README: all listed values are machine-learned estimates of what the stated method would give and should not be cited as calculations or measurements. Some random noise has been added.

The surrogate r2SCAN data give the segregation energy per atom (most stable interface position minus a position inside the semiconductor) for C at an interstitial site at the PtIn2/Si(111) interface (remark: an idealized interface) as -2.2 eV.
According to surrogate HSE06, the binding energy (neutral pair relative to its separate neutral parts, positive if bound) for the O monovacancy and one Cl atom in place of a host O atom on neighbouring sites in LaAlO3 equals about 0.2 eV.
In the case of the CuPd(110)/PbF2(111) (fluorite structure) interface with S at a dose of 1.2e15 cm^-2 (remark: not checked against measurements), the relaxed film-substrate work of separation from surrogate r2SCAN is 0.03 J/m2.
Checked the surrogate HSE06 binding energy (neutral pair relative to its separate neutral parts, positive if bound) for W at an interstitial site immediately neighbouring Cl occupying one Se site in zinc-blende ZnSe and got 0.5 eV.
Applied to an interface holding 6.6e14 S atoms per square centimetre between Al(001) and rock salt-type VN(001) (remark: not checked against measurements), surrogate r2SCAN gives the interfacial work of separation as about 0.6 J/m².
Going by surrogate r2SCAN+rVV10, the relaxed adhesion energy (work per area to split the interface, minimized over which surface keeps the impurity) for Rh(001)/O-ended PdCoO2(0001) (delafossite structure) with B at 0.45 monolayer coverage between film and substrate (remark: this method has passed no lab check, and failed one on pairs that react) should be 3.18 J/m².
Result for the 1NN complex of the Pt_Sr substitutional defect with a vacancy on the Ti sublattice in tetragonal SrTiO3, surrogate HSE06 level, neutral complex binding energy: 3.6 eV.
